Rough figures, taken from calculations and perturbed at random

When P_i diffusion in wurtzite GaN (triply positive) is calculated with approximate r²SCAN, the migration barrier (within the (0 0 1) plane) is 0.76 eV.
When Co_i diffusion in β-Ga2O3 (triply positive) is calculated with approximate r²SCAN (remark: r2SCAN's barrier changed by -0.31 eV from the smaller supercell to the larger, so it may not be converged in the cell's size; At the highest saddle the closed shell isn't the lowest electronic state; If the spin changes on the way, to 4 unpaired electrons, the barrier in r2SCAN in the smaller cell could be as low as 1.05 eV; In r2SCAN, in the smaller cell, this record's own spin lies at only 0.96 eV at the highest saddle of the path with 4 unpaired electrons; If the spin changes on the way, to 2 unpaired electrons, the barrier in r2SCAN could be as low as 0.83 eV; If the spin changes on the way, to 2 unpaired electrons, the barrier in HSE06 could be as low as 0.78 eV; In r2SCAN, in the smaller cell, this record's own spin lies at only 0.80 eV at the highest saddle of the path with 2 unpaired electrons), the migration barrier (along [0 1 0]) is 2.26 eV.
When Ta_i diffusion in bixbyite Y2O3 (doubly positive, unpaired electrons: 3) is calculated with approximate HSE (remark: If the spin changes on the way, to 1 unpaired electrons, the barrier in r2SCAN could be as low as 2.12 eV; If the spin changes on the way, to 1 unpaired electrons, the barrier in HSE06 could be as low as 2.26 eV), the migration barrier (in all three dimensions) is 2.35 eV.